These calculated values have been blurred a little, so none is exact

[approximate HSE06] monoclinic Ga2O3, In_Ga-S_O complex: binding energy when E_F lies at the conduction band's bottom = -0.68 eV
[approximate HSE06] wurtzite GaN (P63mc), one Sc atom in place of a host Ga atom with a single Ge atom replacing Ga as its nearest neighbour: binding energy (positive if they attract) (Fermi level at the conduction band's bottom) = -0.04 eV
[approximate HSE06] monoclinic HfO2, one F atom in an interstitial position directly beside the Ba-on-Hf substitution (remark: Ba_Hf–F_i can rearrange into a lower defect): E(0/-1) − E_VBM = 0.65 eV
[approximate HSE06] alpha-Al2O3, nearest-neighbor pair of Zr on the Al site and a Cl_O substitution: reaction energy gain for Cl_O(+1) + Zr_Al(0) → Cl_O–Zr_Al(+1) = 0.28 eV